Task: estimate the ML-r²SCAN+rVV10 and r²SCAN result for K8SnSb4 (space group Fd-3m).
Answer: m*_pol (electron) 0.218 m₀